Crystal  Symmetry  Functional  Bulk modulus K [GPa]
Pt6CuSn  #225  ML-r2SCAN  235